formula & symmetry & system & functional & tunnelling percent of conductivity \\
\hline
SrMg2Ti2O7 & P2_1/c & for T = 300 K & ML-r²SCAN & 24.8 \\
LaYO3 & Pnma & for T = 300 K & ML-r²SCAN & 24.3 \\
K2YbGePSe7 & C2/m & for T = 300 K & ML-r²SCAN+rVV10 & 29.8 \\
BaLaAgSe3 & Pnma & for T = 300 K & ML-r²SCAN+rVV10 & 10.7 \\
BaBe2Sb2 & C2 & for T = 300 K & ML-r²SCAN+rVV10 & 1.2 \\
Mg2Se3S8 & C2/c & for T = 300 K & ML-r²SCAN & 20.4 \\
K3CoSn4 & Pmmn & for T = 300 K & ML-r²SCAN & 13.2 \\
BeCdTe2As2 & P2/c & at 300 K & ML-r²SCAN & 3.5 \\
BaIn2Se4 & P4/nbm & for T = 300 K & ML-r²SCAN+rVV10 & 4.8 \\
Na3YF6 & P21/c & at 300 K & ML-r²SCAN & 48.4 \\
LiF4 & C2/c & for T = 300 K & ML-r²SCAN+U+rVV10 & 18.6 \\
Lu2SeTeF2 & P4mm & for T = 300 K & ML-r²SCAN & 5.7 \\
CaAlTlNiO5 & Ima2 & for T = 300 K & ML-r²SCAN+U & 15.0 \\
LiAl2Mo3O8 & R-3m & for T = 300 K & ML-r²SCAN+U & 1.5 \\
ZnCd2In3Ga3Te12 & P312 & for T = 300 K & ML-r²SCAN+rVV10 & 5.8 \\
SiAuF6 & I-4m2 & for T = 300 K & ML-r²SCAN+rVV10 & 13.4 \\